I4_1/amd MoB(001) on top of I4/mmm Ca2ZnN2(001) / ML-r²SCAN+rVV10 with HSE06 band edges (remark: this method failed a lab check) / n-type Schottky barrier: 0.89 eV
Fd-3m SrPd2(111) on top of I4/mmm Ba4As2O(001) / ML-r²SCAN+rVV10 with HSE06 band edges (remark: this method failed a lab check) / n-type Schottky barrier: 0.03 eV
P-3m1 TiTe2(0001) on top of P-3m1 CaO2H2(0001) / ML-r²SCAN+rVV10 with HSE06 band edges (remark: this method failed a lab check) / n-type Schottky barrier: 5.02 eV
Cmcm TiSi2(001) on F-43m CdS(110) / ML-r²SCAN+rVV10 with HSE06 band edges (remark: this method failed a lab check) / n-type Schottky barrier: 0.00 eV
R-3m PdCoO2(01-12) on P63/mmc BaAgP(0001) / ML-r²SCAN+rVV10 with HSE06 band edges (remark: this method failed a lab check) / n-type Schottky barrier: 1.03 eV
Fm-3m Co2MnSi(110) on P21/c La2SiO5(010) / ML-r²SCAN+rVV10 with HSE06 band edges (remark: this method failed a lab check) / n-type Schottky barrier: 2.67 eV
Pm-3m HoHg(110) on P-3m1 MgAl2C2(10-11) / ML-r²SCAN+rVV10 with HSE06 band edges (remark: this method failed a lab check; 4f levels left out) / n-type Schottky barrier: 1.42 eV
P63/mmc Nd(0001) on Pnma BaI2(100) / ML-r²SCAN+rVV10 with HSE06 band edges (remark: this method failed a lab check; 4f levels left out) / n-type Schottky barrier: 0.65 eV
P-31m Ta2N(10-10) on top of R3m Sb2TeSe2(0001) / ML-r²SCAN+rVV10 with HSE06 band edges (remark: this method failed a lab check) / n-type Schottky barrier: -0.10 eV
Fm-3m Al(110) on top of Cmcm InVO4(001) / ML-r²SCAN+rVV10 with HSE06 band edges (remark: this method failed a lab check) / n-type Schottky barrier: 0.77 eV
P4/mmm MnAl(001) on top of Fm-3m MgO(100), coincidence cell 2 / ML-r²SCAN+rVV10 with HSE06 band edges (remark: this method failed a lab check) / n-type Schottky barrier: 2.55 eV
Pm-3m TiRu(100) on F-43m BP(110), fit 2 / ML-r²SCAN+rVV10 with HSE06 band edges (remark: this method failed a lab check) / n-type Schottky barrier: 1.24 eV
Pnnm CrB4(101) on top of Pm-3m Rb3AuO(110) / ML-r²SCAN+rVV10 with HSE06 band edges (remark: this method failed a lab check) / n-type Schottky barrier: 0.72 eV
Im-3m K(100) on top of P2_1/c Ca2Bi2O5(011) / ML-r²SCAN+rVV10 with HSE06 band edges (remark: this method failed a lab check) / n-type Schottky barrier: 0.13 eV
I4/mmm In(110) on top of Cmme Pb2OClF(001), coincidence cell 4 / ML-r²SCAN+rVV10 with HSE06 band edges (remark: this method failed a lab check) / n-type Schottky barrier: 0.47 eV
I4/mmm TaNi2(001) on top of Cmcm SnSe(111) / ML-r²SCAN+rVV10 with HSE06 band edges (remark: this method failed a lab check) / n-type Schottky barrier: 0.09 eV